ML-DD-RSH-CAM with spin-orbit coupling predicts that CsNaS<sub>4</sub>W in P2<sub>1</sub>/m, #11 has a predicted band gap of 3.76 eV.

ML-HSE predicts that KLa<sub>3</sub>O<sub>2</sub>Pt<sub>4</sub>Sb<sub>4</sub> in P3, #143 has a predicted band gap of 0.00 eV.

ML-HSE gives AsLi<sub>5</sub>O in C2/m, #12 a predicted band gap of 2.15 eV.

ML-HSE predicts that Sr2EuCo6N6 in P-1 has a predicted band gap of 0.06 eV.

ML-DD-RSH-CAM with spin-orbit coupling predicts that CuP<sub>4</sub>S<sub>9</sub>SrZr in Cmc2<sub>1</sub>, #36 has a predicted band gap of 2.33 eV.

ML-HSE predicts that GaVO3 in P21/m has a predicted band gap of 3.35 eV.

ML-HSE06+D3 predicts that GeLi<sub>3</sub>NaO<sub>4</sub> in I4/m, #87 has a predicted band gap of 5.79 eV.

ML-HSE predicts that Cu4TeSe2S in I-4 has a predicted band gap of 0.00 eV.

ML-HSE predicts that C<sub>12</sub>H<sub>16</sub>Cu<sub>2</sub>N<sub>8</sub> in Fdd2, #43 has a predicted band gap of 4.19 eV.

ML-HSE gives C8H16CoO12 in P-1 a predicted band gap of 3.71 eV.

ML-HSE gives AcBrO<sub>3</sub>Ti in C2/m, #12 a predicted band gap of 4.68 eV.

ML-HSE predicts that CoMo<sub>2</sub>Nb<sub>2</sub>O<sub>12</sub>Sn<sub>4</sub> in P6<sub>3</sub>mc, #186 has a predicted band gap of 1.71 eV.

ML-DD-RSH-CAM with spin-orbit coupling predicts that GeLiSe<sub>2</sub> in P-1, #2 has a predicted band gap of 2.44 eV.

ML-HSE gives O<sub>4</sub>SiTh in P2<sub>1</sub>/c, #14 a predicted band gap of 6.90 eV.

ML-HSE gives Ca<sub>3</sub>CdSTe<sub>3</sub> in Pm-3m, #221 a predicted band gap of 0.07 eV.

ML-HSE predicts that Cs<sub>3</sub>KLi<sub>4</sub>S<sub>16</sub>Zn<sub>12</sub> in C2/c, #15 has a predicted band gap of 3.51 eV.

ML-HSE gives Ni<sub>4</sub>O<sub>11</sub>Re<sub>2</sub> in P321, #150 a predicted band gap of 3.07 eV.

ML-HSE predicts that GeLaRbSe<sub>4</sub> in P2<sub>1</sub>, #4 has a predicted band gap of 2.62 eV.

ML-HSE gives Li<sub>10</sub>Np<sub>2</sub>O<sub>5</sub>S<sub>5</sub> in P1, #1 a predicted band gap of 2.20 eV.

ML-HSE predicts that AuPS<sub>4</sub>Zn in I-4, #82 has a predicted band gap of 2.89 eV.

ML-G0W0 with spin-orbit coupling gives PRb<sub>2</sub>STe<sub>3</sub> in C2, #5 a predicted band gap of 1.87 eV.

ML-HSE predicts that CdNa<sub>4</sub>O<sub>3</sub> in Imm2, #44 has a predicted band gap of 2.43 eV.

ML-HSE predicts that Cu<sub>2</sub>Rh<sub>4</sub>VY<sub>3</sub> in I4/mmm, #139 has a predicted band gap of 0.00 eV.

ML-HSE gives AsBa<sub>2</sub>LiO in P2<sub>1</sub>/m, #11 a predicted band gap of 1.60 eV.

ML-HSE predicts that Ag<sub>3</sub>F<sub>3</sub>H<sub>10</sub>O<sub>12</sub>S<sub>2</sub>Ti<sub>10</sub> in Pc, #7 has a predicted band gap of 1.39 eV.

ML-HSE gives Ga<sub>6</sub>La<sub>4</sub>O<sub>15</sub> in Ima2, #46 a predicted band gap of 4.85 eV.

ML-HSE gives Bi<sub>3</sub>GdHS<sub>7</sub>Sb in Pm, #6 a predicted band gap of 1.73 eV.

ML-HSE predicts that OSU in P4/nmm, #129 has a predicted band gap of 0.98 eV.

ML-HSE gives BeTiN2 in Pnma a predicted band gap of 1.86 eV.

ML-HSE gives FeH<sub>6</sub>Na<sub>2</sub>Rb in C222<sub>1</sub>, #20 a predicted band gap of 3.13 eV.

ML-HSE predicts that Bi<sub>3</sub>O<sub>13</sub>PbRhSi<sub>3</sub> in P6<sub>3</sub>, #173 has a predicted band gap of 3.65 eV.

ML-HSEsol predicts that Mo<sub>3</sub>O<sub>12</sub>Y<sub>2</sub> in R-3c, #167 has a predicted band gap of 5.50 eV.